ML-DFT (r2SCAN) gives GdCu9Al2 [No. 141] a ħω_p of 3.84 eV.
ML-DFT (r2SCAN) gives ordered V3Sn0.25Ge0.75 [No. 47] a ħω_p of 2.19 eV.
ML-r2SCAN, from the Fermi surface gives SrCa3Pd [No. 221] an average plasma frequency ωp of 3.35 eV.
ML-r2SCAN+rVV10 gives CuSiTe2 [No. 166] a ħω_p of 5.31 eV.